Estimates from a network trained on simulations for real and hypothetical materials.

Formula; Space group; Method; Least unscreened plasma energy over polarisations [eV]
Sc4ZrZn5; P4/mmm; ML-r2SCAN; 2.97
tetragonal Sc2RhIn8; P4/mmm; ML-r2SCAN; 3.57
orthorhombic AlVW2; Immm; ML-r2SCAN; 3.05
orthorhombic Sc4SnN2; Cmcm; ML-r2SCAN; 1.66